Predictions of a model fitted to DFT for materials that may not exist (not first-principles results).

Task: estimate the ML-r2SCAN result for tetragonal Al4CaNa10F24 (No. 82) (remark: without LO-TO splitting).
Answer: highest optical phonon frequency at Γ 655 cm⁻¹

Task: estimate the ML-r2SCAN result for trigonal InAgP2Se6 (No. 163).
Answer: total (electronic + ionic) dielectric constant 13.1

Task: estimate the ML-r²SCAN+rVV10 result for triclinic Na7Ge3Se7 (No. 2).
Answer: estimated band gap 1.64 eV

Q: What does ML-r²SCAN+rVV10 give for the (0001) trigonal AlLiGe2Sb5As2 surface (No. 156)?
A: The electron work function is 4.09 eV.